Surrogate-model predictions

Crystal	Theory	Work of separation [J/m²]
ZrSiS(001)/LaMg3(100)	ML-predicted r2SCAN+rVV10	1.33
Li3TaO4(001)/PbSe(100)	ML-predicted r2SCAN+rVV10	0.58